Machine-learning estimates, not calculations

rutile (TiO2), C substituting for Ti paired with the Te_O substitutional defect at nearest-neighbour distance; ML-HSE06; neutral binding energy: 1.47 eV
h-BN, titanium on the boron site next to a Be_i interstitial; ML-estimated HSE06; binding energy (positive if they attract) (Fermi level at mid-gap): 2.08 eV
wurtzite AlN in P63mc, single Re atom replacing Al directly beside the Ge_Al substitutional defect; ML-HSE06; pair binding energy at total charge 0: 0.65 eV
zinc-blende GaAs, As at a site normally held by Ga next to the K interstitial; ML-estimated HSE06; binding energy of the neutral pair: 0.37 eV
bulk 2H-MoS2, first-neighbour pair formed by a single Li interstitial and one N atom in an interstitial position; ML-HSE06; stabilization energy of the pair in Li_i(+1) + N_i(+1) → Li_i–N_i(+2): -0.06 eV
monoclinic Ga2O3, vanadium interstitial adjacent to a C atom occupying an O lattice site; ML-predicted HSE06; complex binding energy for C_{O}^{0} + vanadium_{i}^{+1} → (C_{O}–vanadium_{i})^{+1} (positive = bound): 1.78 eV
monoclinic hafnium dioxide, complex of a C-for-O substitution and vanadium at an interstitial site; ML-estimated HSE06; binding energy (positive if they attract) (C_O(+3) + vanadium_i(+2) → C_O–vanadium_i(+5)): -0.42 eV
wurtzite GaN, Y_Ga substitution beside C in place of one N atom; estimated HSE06; binding energy (positive if they attract) (C_N(-1) + Y_Ga(0) → C_N–Y_Ga(-1)): -0.43 eV